Note: every value here is a machine-learned estimate of the named method's result; none was calculated or measured. Some random noise has been added.

Property: binding energy (positive if they attract) (between neutral defects); system: the Br–S complex (Br<sub>Si</sub>–S<sub>Si</sub>) in diamond cubic Si; ML-HSE06 value: about 2.47 eV.
With exchange and correlation described by ML-HSE06, the E_bind for neutral pair from neutral constituents (> 0 is attractive) for the Zn_Ge–Cl_Ge complex in diamond-cubic Ge is 2.12 eV.
In the ML-HSE06 description of Br on Si's site next to interstitial Ru in zinc-blende SiGe (F-43m, an ordered alloy), the binding energy (neutral pair from neutral constituents, > 0 is attractive) is 1.62 eV.
As for the Mn_{i}-Zr_{i} complex in α-germanium, the binding energy of the complex for neutral pair from neutral constituents (energy cost of separating the pair) with ML-HSE06 comes out at 1.98 eV.
The ML-HSE06 number for the interstitial-to-cluster binding energy of the vacancy-dopant cluster As4V in diamond-cubic germanium (Fd-3m) after capturing the Fe_i defect (remark: all defects neutral) is 2.7 eV.
Result for Sc on Ge's site next to Se on Ge's site in zinc-blende SiGe (F-43m, an ordered alloy), ML-HSE06 level, binding energy (positive if they attract) (between neutral defects): 1.20 eV.
Density functional theory with ML-HSE06 puts the pair binding energy (positive = bound) for neutral pair from neutral constituents for the Ta-Mn pair (Ta(Ge)–Mn(i)) in diamond-cubic germanium (Fd-3m, #227) at 2.0 eV.
The ML-HSE06 prediction for the binding energy E_b for neutral defects (positive = bound) of a pair made of In replacing Si and Zr replacing Si in zinc blende SiGe (alloy in an ordered configuration) is 0.57 eV.
Modelling a vacancy with one Zn and two N on neighbouring lattice sites in Si-I with ML-HSE06, one finds that the total binding energy (energy released on assembling the neutral cluster from isolated neutral defects) is 6.54 eV.
The ML-HSE06 prediction for the total cluster binding energy of a vacancy with three Sb and one Si on neighbouring lattice sites in diamond-cubic Ge (Fd-3m) (remark: all defects neutral) is 4.6 eV.
For N on Si's site next to Ni on Si's site in zinc-blende SiGe (F-43m, an ordered alloy), ML-HSE06 gives the binding energy (positive if they attract) (between neutral defects) as about 1.2 eV.
Note that the ML-HSE06 trap binding energy (last interstitial only, all species neutral, positive if trapped) for a single zinc interstitial bound to a vacant site bordered by one Zn in substitutional positions in diamond-cubic germanium is about 4.2 eV.
Within the ML-HSE06 approximation, the complex binding energy (> 0 is attractive) for neutral defects for the Zr<sub>i</sub>–Ag<sub>Ge</sub> pair in Ge takes the value about 2.4 eV.
The capture energy (drop in energy on adding one neutral interstitial to the neutral cluster) for an interstitial copper atom attached to a cluster of four Ga substituted next to a vacancy in diamond cubic Si (Fd-3m), according to ML-HSE06, is 2.16 eV.
Evaluating the sequential binding energy (energy with which the preformed neutral cluster holds one further neutral interstitial) for interstitial platinum trapped by a complex of one vacancy and two Sb on adjoining lattice sites in Si-I with ML-HSE06 gives 3.5 eV.
The ML-HSE06 number for the binding energy of the complex (> 0 is attractive) for neutral pair from neutral constituents of the oxygen–calcium complex (O_i–Ca_Ge) in zinc-blende Si0.5Ge0.5 (F-43m, alloy with ordered site occupancy) is 2.04 eV.
The binding energy of the complex for neutral pair from neutral constituents (energy cost of separating the pair) obtained with ML-HSE06 for interstitial Li next to interstitial Ti in diamond cubic Si (Fd-3m) is 1.2 eV.
Modelling an extra chromium atom between lattice sites trapped by the dopant-decorated vacancy Mg2V in diamond-cubic Ge with ML-HSE06, one finds that the neutral-interstitial binding energy is about 1.82 eV.
